## Gd4GaTe3 (P2/c)
ML-HSE06 results
estimated band gap E_g: 0.00 eV

## Nb5Sn3Se (P63/mcm)
ML-r2SCAN results
E_f: -0.32 eV/atom